Machine-learning estimates for possibly hypothetical materials (not simulated directly).

At the ML-r2SCAN and r2SCAN+rVV10 level, monoclinic CaHO$_3$V (Cc) shows an electronic permittivity of 4.7.